# Learned estimates of DFT results

ML-r2SCAN+rVV10 run on non-crystalline Zn0.35Ge0.3Sn0.25Si0.1Ox (remark: a learned potential made the glass) finished: material density = 5.13 g cm⁻³
ML-r2SCAN run on NiIr5Ga4 in P4/mmm finished: incompressibility = 253 GPa
an ML model of the study of adsorption in HSE06+D4 (starting from r2SCAN's structures) run on PtAu2Zn in P4/mmm, (1 1 2) surface plane finished: E_ads(O) from HSE06+D4 = 1.82 eV
ML-HSE06 run on BaMgBiF in P4/nmm, V_{Bi} defect (remark: further charges may be stable) finished: donor level (+1/0) above Ev = 1.21 eV